Compound & Symmetry & Method & Remark & Result \\
\hline
GeS monolayer/1T-TaS$_2$ interface & - & ML-r2SCAN+rVV10 & - & unrelaxed W$_{sep}$ 0.33 J m⁻² \\
K$_2$RbMnO$_4$ & P2$_1$/m & ML-HSE06, on the structure from r2SCAN+U & - & high-frequency dielectric constant ε$_∞$ 2.72 \\
AgBi$_4$Mn$_2$O$_4$Br$_9$ & Cc & an ML model of a calculation of effective masses (r2SCAN on HSE06's structure, without spin-orbit coupling) & - & direction-averaged hole mass 7.6 mₑ \\
CaY3Pt8 & P3m1 & ML-r²SCAN & - & heat of formation -1.12 eV per atom \\
Pt3Si on Cd2SeTe(001) & - & ML-r2SCAN with HSE06 band edges & this method failed a lab check & electron Schottky barrier 0.20 eV \\
Dy$_{0.7}$Si$_{0.3}$O$_{1.65}$/4H-SiC gate stack & - & ML-r2SCAN with hybrid band edges & a learned potential made the glass; this method failed a lab check; 4f levels left out & CBO (barrier for electrons) 1.00 eV \\
TiMo$_4$Al$_3$(321) & Im$\bar{3}$m & ML-RPBE & - & ΔE$_{ads}$(CO) at the RPBE level -2.01 eV \\
AlAsSb (Sb content 6.25%)/Al$_{0.5}$Ga$_{0.5}$As$_{0.4375}$P$_{0.5625}$ interface on a (110) AlAs substrate & - & ML-HSE06+SOC & this method failed a lab check & valence band offset ΔE$_v$ (positive if lower in Al$_{0.5}$Ga$_{0.5}$As$_{0.4375}$P$_{0.5625}$) 0.04 eV \\